Surrogate-model predictions

RuO₂(110) deposited on ZrTe(112̄0)
functional: ML-r²SCAN+rVV10
work of separation: 3.71 J/m²

ScPO₄(100) deposited on WSe₂(0001)
functional: ML-r²SCAN+rVV10
work of separation: 0.32 J/m²

Pm-3m ErMg(110) on Fm-3m Ag(111)
functional: ML-r²SCAN+rVV10
work of separation: 2.3 J/m²

ZrRh₃(100) deposited on AgScO₂(011̄2)
functional: ML-r²SCAN+rVV10
remark: this method failed a lab check: work of separation
work of separation: 2.29 J/m²

Cu₂CdSnS₄(103) deposited on Cs₂SnCl₆(100)
functional: ML-r²SCAN+rVV10
work of separation: 0.19 J/m²

P63/mmc Zr(0001) on R-3m RbLuO2(0001)
functional: ML-r²SCAN+rVV10
remark: this method failed a lab check: work of separation
work of separation: 0.47 J/m²

Pt(100) deposited on InP(100)
functional: ML-r²SCAN+rVV10
remark: this method failed a lab check: work of separation
work of separation: 3.83 J/m²

P63/mmc WB2(0001) on P3121 BeF2(10-10)
functional: ML-r²SCAN+rVV10
remark: this method failed a lab check: work of separation
work of separation: 1.05 J/m²

Ta₂N(101̄0) deposited on ZnPdF₆(011̄2)
functional: ML-r²SCAN+rVV10
remark: this method failed a lab check: work of separation
work of separation: 5.72 J/m²

Lu₂Si₂O₇(010) deposited on CaF₂(111)
functional: ML-r²SCAN+rVV10
work of separation: 1.06 J/m²

Fe₃Si(100) deposited on NaCl(100)
functional: ML-r²SCAN+rVV10
remark: this method failed a lab check: work of separation
work of separation: 0.45 J/m²

ZnSnAs₂(110) deposited on XeF₄(102̄)
functional: ML-r²SCAN+rVV10
work of separation: 1.78 J/m²

hexagonal Co(101̄1) deposited on WSe₂(0001)
functional: ML-r²SCAN+rVV10
remark: this method failed a lab check: work of separation
work of separation: 0.9 J/m²

InBO₃(101̄4) deposited on tetragonal BaTiO₃(100)
functional: ML-r²SCAN+rVV10
work of separation: 1.15 J/m²

β-YF3-type YF₃(111)–Sr(111) interface
functional: ML-r²SCAN+rVV10
remark: this method failed a lab check: a work of adhesion's change between two substrates
work of separation: 0.8 J/m²

Fm-3m Al(110) on P63/mmc ScTe(10-10)
functional: ML-r²SCAN+rVV10
work of separation: 0.5 J/m²

delafossite-type PtCoO₂(112̄0)–Sn(100) interface
functional: ML-r²SCAN+rVV10
remark: this method has passed no lab check, and failed one on pairs that react
work of separation: 1.96 J/m²

CoGa(111) deposited on RuO₂(101)
functional: ML-r²SCAN+rVV10
work of separation: 2.82 J/m²

CuScO₂(101̄0) deposited on SrS(100)
functional: ML-r²SCAN+rVV10
work of separation: 0.49 J/m²

Pm-3m VRh3(111) on R3m InSe(0001)
functional: ML-r²SCAN+rVV10
remark: this method failed a lab check: work of separation
work of separation: 1.25 J/m²

hexagonal Co(0001) deposited on ScAuSn(100)
functional: ML-r²SCAN+rVV10
remark: this method failed a lab check: work of separation
work of separation: 2.89 J/m²

R-3m RbLaS2(10-14) on F-43m CdS(110)
functional: ML-r²SCAN+rVV10
work of separation: 0.67 J/m²

CuAu(110) deposited on ZrRu(100)
functional: ML-r²SCAN+rVV10
work of separation: 3.64 J/m²

rutile-type ZnF₂(110)–Ce(001) interface
functional: ML-r²SCAN+rVV10
remark: this method failed a lab check: a work of adhesion's change between two substrates
work of separation: 1.74 J/m²

HfTe₅(010) deposited on K₂PdCl₄(100)
functional: ML-r²SCAN+rVV10
remark: this method failed a lab check: work of separation
work of separation: 0.16 J/m²

Bi(0001) on Ta2B(101) (CuAl2 structure)
functional: ML-r²SCAN+rVV10
remark: this method has passed no lab check, and failed one on pairs that react
work of separation: 2.01 J/m²

MgAu(111) deposited on PdSb₂(111)
functional: ML-r²SCAN+rVV10
work of separation: 2.36 J/m²

Nb₃Te(111) deposited on RuP₂(010)
functional: ML-r²SCAN+rVV10
remark: this method failed a lab check: work of separation
work of separation: 3.19 J/m²

Co₂Al₉(001) deposited on PdHg(111)
functional: ML-r²SCAN+rVV10
work of separation: 3.19 J/m²

PdGe(111) deposited on ScAlO₃(100)
functional: ML-r²SCAN+rVV10
remark: this method failed a lab check: work of separation
work of separation: 1.03 J/m²

Au(110) deposited on NiSi(011)
functional: ML-r²SCAN+rVV10
work of separation: 2.49 J/m²

Fm-3m ZrC(100) on I4/mmm HfH2(101)
functional: ML-r²SCAN+rVV10
work of separation: 2.16 J/m²